Properties predicted by machine learning for known or invented materials.

crystal & symmetry & case & theory & formation energy [eV] \\
\hline
LiScSiO$_4$ & Pnma, no. 62 & $\mathrm{v_{O}}^{0}$, in the oxygen-rich limit & ML-r2SCAN & 6.11 \\
hexagonal Ba2AgAsTe & P6_3/mmc & neutral vacant Ag site, at the Ag-rich extreme & ML-r2SCAN+rVV10 & 0.39 \\
CsHf$_2$ScTl$_6$S$_9$ & Cmc2$_1$, no. 36 & $\mathrm{v_{S}}^{0}$, in the sulfur-rich limit & ML-r2SCAN+rVV10 & 3.54 \\
iron distannide & Fddd, no. 70 & $\mathrm{v_{Sn}}^{0}$, in the tin-rich limit & ML-r2SCAN & 0.79 \\
Ba$_6$Sr$_2$Sb$_2$Te$_5$ & R$\bar{3}$m, no. 166 & $\mathrm{v_{Te}}^{0}$, in the tellurium-rich limit & ML-r2SCAN+rVV10 & 4.58 \\
YbNb4B4N2F2 & Pmm2 & neutral F vacancy, F-rich & ML-r2SCAN & 4.70 \\
Tl$_2$CdSnTe$_2$Se$_2$ & P3, no. 143 & $\mathrm{v_{Se}}^{0}$, in the selenium-rich limit & ML-r2SCAN+rVV10 & 1.46 \\
Mg$_2$IrO$_4$ & Cmmm, no. 65 & $\mathrm{v_{O}}^{0}$, in the oxygen-rich limit & ML-r2SCAN & 3.67 \\
Hf$_3$ScZn$_2$P$_2$ & P2/m, no. 10 & $\mathrm{v_{P}}^{0}$, in the phosphorus-rich limit & ML-r2SCAN & 4.41 \\
Li$_2$BeGeSe$_4$ & I$\bar{4}$2m, no. 121 & $\mathrm{v_{Se}}^{0}$, in the selenium-rich limit & ML-r2SCAN & 2.05 \\
Cr2W2O9 & R-3c & neutral O vacancy, O-rich & ML-r2SCAN & 4.87 \\
Mg$_2$Sn$_9$O$_{13}$ & C2/m, no. 12 & $\mathrm{v_{O}}^{0}$, in the oxygen-rich limit & ML-r2SCAN & 3.68 \\
ScIrBi & Pnma, no. 62 & $\mathrm{v_{Bi}}^{0}$, in the bismuth-rich limit & ML-r2SCAN & 1.93 \\
Y$_2$WRu$_3$Ni$_4$ & C222, no. 21 & $\mathrm{v_{Y}}^{0}$, in the yttrium-rich limit & ML-r2SCAN & 4.52 \\
BaHfN$_2$ & P4/nmm, no. 129 & $\mathrm{v_{N}}^{0}$, in the nitrogen-rich limit & ML-r2SCAN & 3.66 \\
Cs$_2$BeZnCr$_2$S$_6$ & Cmcm, no. 63 & $\mathrm{v_{S}}^{0}$, in the sulfur-rich limit & ML-r2SCAN+rVV10 & 3.17 \\